Machine-learning estimates, not calculations

Task: estimate the ML-DFT-HSE06 result for the Si$_\text{C}$–Cl$_\text{i}$ pair in 4H-SiC (P6$_3$mc, #186).
Answer: complex binding energy (positive means attraction) for (Si$_\text{C}$–Cl$_\text{i}$)$^{•}$ formed from Si$_\text{C}^{×}$ + Cl$_\text{i}^{•}$ 0.62 eV

Q: What does estimated DFT-HSE06 give for a Sc substitutional on Ga neighboring an interstitial vanadium atom in GaN?
A: The complex binding energy (positive means attraction) for E$_F$ = E$_v$ + E$_g$/2 is 0.35 eV.

Task: estimate the ML-DFT-HSE06 result for Se on O's site next to a vacancy of O in monoclinic ZrO2 (P21/c).
Answer: complex binding energy (positive means attraction) for neutral pair from neutral constituents 0.51 eV

Q: What does ML-estimated DFT-HSE06 give for the Ge$_\text{Al}$–Si$_\text{O}$ pair in θ-Al$_2$O$_3$ (C2/m, #12)?
A: The complex binding energy (positive means attraction) for E$_F$ = E$_v$ + E$_g$/2 is 1.12 eV.